Within ML-r2SCAN, ScCo₆Si₆ in P6/mmm is found to have a Drude plasma energy ħΩ_p of 3.31 eV. Within ML-r2SCAN+rVV10, Sb(0001) on ruthenium diboride-structured RuB₂(110) (remark: this method failed a lab check) is found to have a work of separation of 1.17 J/m^2. Within ML-r2SCAN+rVV10, Hf(10-11) (P6₃/mmc) covered by Pt(111) (Fm-3m), lattice match 4 (remark: this method failed a lab check) is found to have a work of separation of 6.12 J/m^2. a CaSn₂Bi₂(1 1 1) slab in Pmmn was studied in ML-RPBE, where its DFT-RPBE adsorption energy E_ads of N equals 0.84 eV. Within ML-r2SCAN, LiV₃O₆ in P-3m1 is found to have a shear modulus of 48.2 GPa. a Li₂Si₂O₅(2 1 -1) slab in P2₁/c (from the bulk band edges) was studied in ML-r2SCAN, where its IP equals 7.65 eV. Within ML-r2SCAN+rVV10, RbTlGeS₃ in C2/m is found to have a formation energy from the elements of -0.80 eV atom⁻¹. Within ML-r2SCAN, Mg₂Al in P6₃/mmc is found to have an orientation-averaged linear expansion coefficient α(300 K) of 19.9 ×10⁻⁶ K⁻¹. BaMgSiS₄ in Ama2 was studied in ML-r2SCAN+rVV10 (remark: without LO-TO splitting), where its highest-frequency Γ mode without LO–TO splitting equals 549 1/cm. Within ML-r2SCAN+rVV10, amorphous B59Si31P10 oxide (remark: a learned potential made the glass) is found to have a Young's modulus of 37.0 GPa. a ScNi₂(10-12) slab in P6₃/mmc was studied in ML-r2SCAN+rVV10, where its γ_surf equals 2.21 J/m^2. Within ML-r2SCAN+rVV10, V₃AlBi in I4/mmm is found to have an orientation-averaged linear expansion coefficient α(300 K) of 11.2 ×10⁻⁶ K⁻¹.